A fitted model's guesses (not calculations)

At the ML-r2SCAN+rVV10 with HSE06 band edges level, the GaAs(110) [F4̄3m]/SiS₂(010) [Ibam] heterointerface shows a valence band offset of the film with respect to the substrate of 1.79 eV.
At the ML-r2SCAN+rVV10 level, amorphous Mo31Ta27Si21Ba21 oxide (remark: a learned potential made the glass) shows a dens. of 5.35 g/cm3.
According to ML-r2SCAN, GePt₃ (space group Pm3̄m, #221) has a direction-averaged coefficient of linear thermal expansion (CLTE) at 300 K of 12.4 ×10⁻⁶ K⁻¹.
At the ML-r2SCAN level, F₆GaMg (space group Fm3̄m, #225) (remark: without LO-TO splitting) shows a highest Γ-point phonon frequency of 586 cm^-1.